Machine-learning estimates, not calculations

hexagonal HfB2(0001)/rhombohedral Bi2Se3(0001); ML-r²SCAN+rVV10 (remark: this method failed a lab check: work of separation); work of separation W_sep: 3 J/m2
tetragonal Pd4S(110)/rhombohedral RbLaS2(0001); ML-r²SCAN+rVV10 (remark: this method failed a lab check: work of separation); work of separation W_sep: 0.5 J/m2
hexagonal Ta2GaC(0001)/cubic ErAuSn(110); ML-r²SCAN+rVV10 (remark: this method failed a lab check: work of separation); work of separation W_sep: 3.3 J/m2
L-Mg2NF(100)/rhombohedral double perovskite Ba2BiSbO6(10-11); ML-r²SCAN+rVV10; work of separation W_sep: 0.9 J/m2
C2/m Ta2Te3(20-1) on Fd-3m HfMo2(100); ML-r²SCAN+rVV10; work of separation W_sep: 1.8 J/m2
P4/mmm CoPt(001) on P6/mmm VB2(10-11); ML-r²SCAN+rVV10; work of separation W_sep: 4.7 J/m2
face-centered cubic Pb(100)/tetragonal ZrAl3(001); ML-r²SCAN+rVV10; work of separation W_sep: 1.4 J/m2
hexagonal Hf(0001)/tetragonal CuInSe2(101); ML-r²SCAN+rVV10 (remark: this method failed a lab check: work of separation); work of separation W_sep: 2.9 J/m2
cubic LaPt2(110)/cubic ThO2(110); ML-r²SCAN+rVV10 (remark: this method failed a lab check: work of separation); work of separation W_sep: 1.5 J/m2
Fm-3m Al(110) on Fm-3m CaF2(110); ML-r²SCAN+rVV10 (remark: this method failed a lab check: work of separation); work of separation W_sep: 0.6 J/m2
monoclinic NbAs2(20-1)/hexagonal CaIn2P2(0001); ML-r²SCAN+rVV10 (remark: this method failed a lab check: work of separation); work of separation W_sep: 1.9 J/m2
face-centered cubic Rh(100)/tetragonal Hf2Ge(101); ML-r²SCAN+rVV10; work of separation W_sep: 5.3 J/m2